TlMn2In2Cl7 in C2/m by ML-r²SCAN+rVV10 => atomization energy per atom 3.3 eV per atom
Nb2Tl5Ge in P-4m2 by ML-r²SCAN => atomization energy per atom 3.3 eV per atom
Y6Pd2Au in Immm by ML-r²SCAN => atomization energy per atom 4.7 eV per atom
C11H10Cl2CuIAs2S2 in P-1 by ML-r²SCAN+rVV10 => atomization energy per atom 4.5 eV per atom
AlIn5Co4Ir in Pm by ML-r²SCAN => atomization energy per atom 3.8 eV per atom
LaPtRh2O6 in Cmmm by ML-r²SCAN => atomization energy per atom 5.3 eV per atom
Si3P4 in I-43d by ML-r²SCAN => atomization energy per atom 4.1 eV per atom
Ga5BiAs in P-1 by ML-r²SCAN+rVV10 => atomization energy per atom 3.0 eV per atom
Na4OI2 in I4/mmm by ML-r²SCAN => atomization energy per atom 2.8 eV per atom
Ca3LaNi3AgGe4 in P-62m by ML-r²SCAN => atomization energy per atom 4.1 eV per atom
Ta9AgCS16 in Pnma by ML-r²SCAN => atomization energy per atom 5.9 eV per atom
Cs4CdGe2O7 in P-1 by ML-r²SCAN => atomization energy per atom 4.0 eV per atom